Properties predicted by machine learning for possibly hypothetical materials.

1. Al3MgY2Si4 (P-4m2): ML-r2SCAN (remark: probably metallic, and in good metals electrons carry most of the heat) minimum lattice thermal conductivity 0.91 W/(m K)
2. C7H4O2SeZn (C2/c): ML-r²SCAN+rVV10 minimum lattice thermal conductivity 0.656 W/(m K)
3. BiCdReO6 (P63mc): ML-r²SCAN+U minimum lattice thermal conductivity 0.711 W/(m K)
4. MnCrAsF (P2_1/m): ML-r²SCAN+rVV10 (remark: probably metallic, and in good metals electrons carry most of the heat) minimum lattice thermal conductivity 0.796 W/(m K)
5. Na6SnF12 (R-3): ML-r2SCAN minimum lattice thermal conductivity 0.89 W/(m K)
6. Ca6Y2AlTl2Si3Ir4 (P2/m): ML-r2SCAN (remark: probably metallic, and in good metals electrons carry most of the heat) minimum lattice thermal conductivity 0.592 W/(m K)
7. In3AuRu2Al3 (P-62m): ML-r2SCAN (remark: probably metallic, and in good metals electrons carry most of the heat) minimum lattice thermal conductivity 0.821 W/(m K)
8. Y3LuC2S2 (P3m1): ML-r2SCAN minimum lattice thermal conductivity 1.07 W/(m K)
9. SrSbAs2 (R3m): ML-r²SCAN+rVV10 (remark: probably metallic, and in good metals electrons carry most of the heat) minimum lattice thermal conductivity 0.471 W/(m K)
10. TaAg2Se6 (P4mm): ML-r²SCAN+rVV10 (remark: probably metallic, and in good metals electrons carry most of the heat) minimum lattice thermal conductivity 0.388 W/(m K)
11. VW2Mo5 (I4/mmm): ML-r2SCAN (remark: probably metallic, and in good metals electrons carry most of the heat) minimum lattice thermal conductivity 1.13 W/(m K)
12. CaAu10Bi (Pmmm): ML-r2SCAN (remark: probably metallic, and in good metals electrons carry most of the heat) minimum lattice thermal conductivity 0.393 W/(m K)
13. MnMg2F6 (R3): ML-r²SCAN+U minimum lattice thermal conductivity 1.35 W/(m K)
14. Ti2NNiPt2Al2 (P-4m2): ML-r2SCAN (remark: probably metallic, and in good metals electrons carry most of the heat) minimum lattice thermal conductivity 1.06 W/(m K)
15. Hg3NiGa2Pr6 (P3m1): ML-r2SCAN (remark: probably metallic, and in good metals electrons carry most of the heat) minimum lattice thermal conductivity 0.382 W/(m K)
16. AuAg3Ca4 (Cmmm): ML-r2SCAN (remark: probably metallic, and in good metals electrons carry most of the heat) minimum lattice thermal conductivity 0.444 W/(m K)
17. CdAg2GeTe2Se2 (Fmm2): ML-r²SCAN+rVV10 minimum lattice thermal conductivity 0.371 W/(m K)
18. ZnCr3(SO4)6 (R3): ML-r²SCAN+U (remark: probably metallic, and in good metals electrons carry most of the heat) minimum lattice thermal conductivity 1.36 W/(m K)
19. Sc4Sb3Zn (P4/mmm): ML-r2SCAN (remark: probably metallic, and in good metals electrons carry most of the heat) minimum lattice thermal conductivity 0.696 W/(m K)
20. RhPdF6 (I4/m): ML-r2SCAN minimum lattice thermal conductivity 0.826 W/(m K)
21. Ag2Mg5La (Immm): ML-r2SCAN (remark: probably metallic, and in good metals electrons carry most of the heat) minimum lattice thermal conductivity 0.578 W/(m K)
22. Au3SiTe4 (I-42m): ML-r²SCAN+rVV10 (remark: probably metallic, and in good metals electrons carry most of the heat) minimum lattice thermal conductivity 0.340 W/(m K)
23. Fe2Bi12TePtO26 (P-6m2): ML-r²SCAN+U minimum lattice thermal conductivity 0.755 W/(m K)
24. In2ZnAu2Y (P6_3/mmc): ML-r2SCAN (remark: probably metallic, and in good metals electrons carry most of the heat) minimum lattice thermal conductivity 0.450 W/(m K)
25. ScNiBa3SiO4 (P4/nmm): ML-r²SCAN+rVV10 (remark: probably metallic, and in good metals electrons carry most of the heat) minimum lattice thermal conductivity 0.84 W/(m K)
26. Ga2CuRh4Fe (P4/mmm): ML-r2SCAN (remark: probably metallic, and in good metals electrons carry most of the heat) minimum lattice thermal conductivity 1.15 W/(m K)
27. Co9HfGe2 (P4/mmm): ML-r2SCAN (remark: probably metallic, and in good metals electrons carry most of the heat) minimum lattice thermal conductivity 1.13 W/(m K)
28. Mo2PbAs (P-4m2): ML-r²SCAN+rVV10 (remark: probably metallic, and in good metals electrons carry most of the heat) minimum lattice thermal conductivity 0.593 W/(m K)
29. Au4NiSc2Si3 (P-4m2): ML-r2SCAN (remark: probably metallic, and in good metals electrons carry most of the heat) minimum lattice thermal conductivity 0.644 W/(m K)
30. RhNiZrTa (Pmmm): ML-r2SCAN (remark: probably metallic, and in good metals electrons carry most of the heat) minimum lattice thermal conductivity 0.790 W/(m K)
31. Y8CGe3S3 (R-3m): ML-r2SCAN (remark: probably metallic, and in good metals electrons carry most of the heat) minimum lattice thermal conductivity 0.816 W/(m K)
32. Al2Cu7Y3 (P4_2/mnm): ML-r2SCAN (remark: probably metallic, and in good metals electrons carry most of the heat) minimum lattice thermal conductivity 0.88 W/(m K)